Estimates for ideal, clean interfaces

Formula & Method & Remark & Ideal work of separation (W$_{sep}$) [J m-2] \\
\hline
P4/mmm Sr$_2$Nb$_5$O$_9$(001)/I4/m Ga$_2$Te$_5$(121) interface & surrogate r²SCAN+rVV10 & this method failed a lab check: work of separation & 1.13 \\
Im$\bar{3}$m Li(100)/Im$\bar{3}$m V(100) interface & surrogate r²SCAN+rVV10 & - & 1.68 \\
Pnma Co2Si(101) on I222 Ag2BaSnS4(100) & surrogate r²SCAN+rVV10 & this method failed a lab check: work of separation & 2.06 \\
Pnnm FeSe$_2$(101)/Pm$\bar{3}$m CsCl(110) interface & surrogate r²SCAN+rVV10 & - & 0.28 \\
P6/mmm TaB$_2$(0001)/P6/mmm LaGa$_2$(0001) interface & surrogate r²SCAN+rVV10 & - & 3.92 \\
Fdd2 Sr$_3$P$_4$(100)/Pbca PdSe$_2$(001) interface & surrogate r²SCAN+rVV10 & - & 0.79 \\
P4/nmm TaMoN(001)/P6$_3$/mmc Sr(10$\bar{1}$0) interface & surrogate r²SCAN+rVV10 & - & 1.16 \\
P$\bar{3}$m1 SiTe$_2$(0001)/R$\bar{3}$m Sb(01$\bar{1}$5) interface & surrogate r²SCAN+rVV10 & - & 0.23 \\